These calculated values have been blurred a little, so none is exact.

If approximate r²SCAN is used for interstitial zinc diffusion in β-Ga2O3 (C2/m, #12, doubly positive), the resulting activation barrier for migration along the (2 0 -1) plane (upper bound) is about 1.2 eV.
The approximate r²SCAN prediction for the three-dimensional diffusion barrier (upper limit) of Pt migration by the interstitial mechanism in Al2O3 (C2/m, θ-phase, charge 0) is 3.3 eV.
What does approximate r²SCAN give for the three-dimensional diffusion barrier (upper limit) of vanadium migration by the interstitial mechanism in Al2O3 (R-3c, corundum, charge +2, unpaired electrons: 3)? 3.67 eV.
In this work, the three-dimensional diffusion barrier (upper limit) for interstitial nickel diffusion in α-quartz GeO2 (P3121, #152, singly positive, unpaired electrons: 1) at the approximate r²SCAN level is about 1.0 eV.
Our approximate r²SCAN estimate of the three-dimensional diffusion barrier (upper limit) for Au migration by the interstitial mechanism in InGaAs2 (P-4m2, ordered zinc-blende, charge +1) is about 0.67 eV.
Property: activation barrier for migration along the (0 1 0) plane (upper bound); system: interstitial silver diffusion in ordered ferroelectric ZrHfO4 (Pc, #7, doubly positive, unpaired electrons: 1); approximate r²SCAN value: about 1.32 eV.
What does approximate r²SCAN give for the three-dimensional diffusion barrier (upper limit) of interstitial phosphorus diffusion in wurtzite ZnO (P63mc, #186, triply positive) (remark: In r2SCAN a form with the displaced host atom further from the guest, or the host further rearranged, lies up to 0.3 eV below the lowest compact form; At the lowest form or the saddle a carrier is only weakly bound, and spreads over much of the supercell)? 1.89 eV.
The three-dimensional diffusion barrier (upper limit) for Ta migration by the interstitial mechanism in YF3 (Pnma, orthorhombic, charge +2, unpaired electrons: 1), according to approximate r²SCAN, is about 1.63 eV.
Turning to interstitial phosphorus diffusion in hexagonal La2O3 (P-3m1, #164, net charge +5) (remark: The lowest form's or the saddle's largest moves, in the smaller cell and then in HSE06, add up to over 0.8 Å, so HSE06's value is less sure), the approximate r²SCAN three-dimensional diffusion barrier (upper limit) amounts to about 3.8 eV.
When vacancy-assisted diffusion of substitutional carbon on oxygen sites in monoclinic ZrO2 (P21/c, #14, net charge 0) is treated with approximate r²SCAN, the activation barrier for migration along the (1 0 0) plane (upper bound) is about 2.52 eV.
Result for interstitial cobalt diffusion in corundum Al2O3 (R-3c, #167, triply positive) (remark: At the highest saddle the closed shell isn't the lowest electronic state; If the spin changes on the way, to 4 unpaired electrons, the barrier in r2SCAN in the smaller cell could be as low as 4.15 eV; If the spin changes on the way, to 2 unpaired electrons, the barrier in r2SCAN could be as low as 3.87 eV; If the spin changes on the way, to 2 unpaired electrons, the barrier in HSE06 could be as low as 3.60 eV), approximate r²SCAN level, three-dimensional diffusion barrier (upper limit): 5.4 eV.
Note on interstitial zinc diffusion in hexagonal La2O3 (P-3m1, #164, doubly positive) (remark: The lowest form's or the saddle's largest moves, in the smaller cell and then in HSE06, add up to over 0.8 Å, so HSE06's value is less sure): three-dimensional diffusion barrier (upper limit) with approximate r²SCAN is about 1.95 eV.
According to approximate r²SCAN, the three-dimensional diffusion barrier (upper limit) for interstitial platinum diffusion in 4H-SiC (P63mc, #186, doubly positive) equals about 3.06 eV.
For the three-dimensional diffusion barrier (upper limit) of interstitial gold diffusion in α-quartz GeO2 (P3121, #152, singly positive), approximate r²SCAN yields 1.53 eV.
